amorphous La32Se68
functional: ML-r2SCAN
remark: a learned potential made the glass
static dielectric constant: 23.3

amorphous 27.4Al2O3–39.5HfO2–28SiO2–5.1TiO2 (mol%)
functional: ML-r2SCAN
remark: a learned potential made the glass
static dielectric constant: 10.4

amorphous 49.3In2O3–22.4ZnO–20.9SnO2–7.5HfO2 (mol%)
functional: ML-r2SCAN
remark: a learned potential made the glass
static dielectric constant: 16.1

amorphous 54.8PbO–14.3Nb2O5–26.2HfO2–4.8Bi2O3 (mol%)
functional: ML-r2SCAN
remark: a learned potential made the glass
static dielectric constant: 22.4

amorphous Al68Mg28Ba4 oxynitride with 13% N
functional: ML-r2SCAN
remark: a learned potential made the glass
static dielectric constant: 9.3

amorphous P88La12 oxide
functional: ML-r2SCAN
remark: a learned potential made the glass
static dielectric constant: 6.26

amorphous 81.9Ta2O5–8.6Bi2O3–9.5BaO (mol%)
functional: ML-r2SCAN
remark: a learned potential made the glass
static dielectric constant: 19.9

amorphous Si11S63Se26
functional: ML-r2SCAN
remark: a learned potential made the glass
static dielectric constant: 5.21

amorphous Sn47Zr30Sb23 oxide
functional: ML-r2SCAN
remark: a learned potential made the glass
static dielectric constant: 15.9

a-As27Sb23Ge18La32
functional: ML-r2SCAN
remark: a learned potential made the glass
static dielectric constant: 25.9

amorphous 56.2HfO2–35.7WO3–4.9La2O3–3.2Ta2O5 (mol%)
functional: ML-r2SCAN
remark: a learned potential made the glass
static dielectric constant: 15.2

amorphous Hf77Si23 oxynitride with 41% N
functional: ML-r2SCAN
remark: a learned potential made the glass
static dielectric constant: 19.2

amorphous 66.3SiO2–21.3ZnO–8.4Na2O–3.9B2O3 (mol%)
functional: ML-r2SCAN
remark: a learned potential made the glass
static dielectric constant: 5.62

amorphous Bi96Pb4 oxynitride with 63% N
functional: ML-r2SCAN
remark: a learned potential made the glass
static dielectric constant: 28.2

amorphous Ge60Ti18Hf13Nb9 oxide
functional: ML-r2SCAN
remark: a learned potential made the glass
static dielectric constant: 10.0

amorphous 52Y2O3–45Ta2O5–3Al2O3 (mol%)
functional: ML-r2SCAN
remark: a learned potential made the glass
static dielectric constant: 19.1

a-Si0.61Sr0.31B0.08O0.676N0.649
functional: ML-r2SCAN
remark: a learned potential made the glass
static dielectric constant: 9.3

amorphous 39SiO2–39ZnO–22WO3 (mol%)
functional: ML-r2SCAN
remark: a learned potential made the glass
static dielectric constant: 7.7

amorphous Ga54Ti23Zn23 oxide
functional: ML-r2SCAN
remark: a learned potential made the glass
static dielectric constant: 14.6

amorphous 46.3B2O3–19Al2O3–34.7CaO (mol%)
functional: ML-r2SCAN
remark: a learned potential made the glass
static dielectric constant: 6.70

amorphous 49.1ZrO2–19.8La2O3–31.1TiO2 (mol%)
functional: ML-r2SCAN
remark: a learned potential made the glass
static dielectric constant: 24.5

amorphous 37Al2O3–35.6WO3–27.4TiO2 (mol%)
functional: ML-r2SCAN
remark: a learned potential made the glass
static dielectric constant: 11.1

amorphous 49.3Ta2O5–50.7WO3 (mol%)
functional: ML-r2SCAN
remark: a learned potential made the glass
static dielectric constant: 16.3

amorphous In35Zn32Al19Ge14 oxide
functional: ML-r2SCAN
remark: a learned potential made the glass
static dielectric constant: 12.6